Task: estimate the ML-HSE06 result for interstitial Ba in BaSnN₂ in I4̄2d, no. 122 (remark: further charges may be stable).
Answer: transition level above valence band (+1/0) 2.2 eV

Q: What does ML-HSE06 give for Mg at the C position in Y₄C₇ in P2₁/c, no. 14 (remark: further charges may be stable)?
A: The transition level above valence band (+1/0) is 0.5 eV.

Q: What does ML-HSE06 give for Ag at the vanadium position in Mg₅VN₅ in Pbcm, no. 57 (remark: further charges may be stable)?
A: The transition level above valence band (+1/0) is 0.9 eV.

Task: estimate the ML-r2SCAN+rVV10 with HSE06 band edges result for Si on Al's site in La9Al5S21 in R3 (remark: further charges may be stable).
Answer: transition level above valence band (+1/0) 2.8 eV

Task: estimate the ML-r2SCAN with HSE06 band edges result for a H interstitial in potassium monouranate in I4/mmm, no. 139 (remark: further charges may be stable).
Answer: transition level above valence band (+1/0) 2.5 eV

Task: estimate the ML-r2SCAN with HSE06 band edges result for O vacancy in Li2O2 in P21/c (remark: further charges may be stable).
Answer: transition level above valence band (+1/0) 0.8 eV

Task: estimate the ML-HSE06 result for Br at the Se position in AgBi₂Se₃Cl in P2₁/m, no. 11 (remark: further charges may be stable).
Answer: transition level above valence band (+1/0) 1.1 eV

Task: estimate the ML-HSE06 result for Rb at the K position in K₃Ag₃As₂ in R3̄m, no. 166 (remark: further charges may be stable).
Answer: transition level above valence band (+1/0) 0.0 eV

Task: estimate the ML-r2SCAN with HSE06 band edges result for Mn on Mg's site in MgBeSe2 in I-42d (remark: further charges may be stable).
Answer: transition level above valence band (+1/0) 0.3 eV

Task: estimate the ML-HSE06 result for Ge at the Zr position in orthorhombic zirconium phosphate tungstate (remark: further charges may be stable).
Answer: transition level above valence band (+1/0) 0.8 eV

Q: What does ML-r2SCAN with HSE06 band edges give for Cl at the O position in Ca₂TiO₄ in Pnma, no. 62 (remark: further charges may be stable)?
A: The transition level above valence band (+1/0) is 4.3 eV.

Task: estimate the ML-DD-RSH-CAM result for As at the S position in platinum disulphide in R3̄m, no. 166 (remark: further charges may be stable).
Answer: transition level above valence band (+1/0) 0.3 eV

Q: What does ML-DD-RSH-CAM give for In on Rb's site in Rb2PtS2 in Immm (remark: further charges may be stable)?
A: The transition level above valence band (+1/0) is 1.3 eV.

Q: What does ML-r2SCAN with HSE06 band edges give for a H interstitial in bismuth tungsten oxide in P4₂/mnm, no. 136 (remark: further charges may be stable)?
A: The transition level above valence band (+1/0) is 2.2 eV.

Q: What does ML-r2SCAN with HSE06 band edges give for Sn at the In position in InGaP₂ in P4̄m2, no. 115 (remark: further charges may be stable)?
A: The transition level above valence band (+1/0) is 1.7 eV.

Task: estimate the ML-DD-RSH-CAM result for interstitial Mg in magnesium polonide in P6₃mc, no. 186 (remark: further charges may be stable).
Answer: transition level above valence band (+1/0) 2.1 eV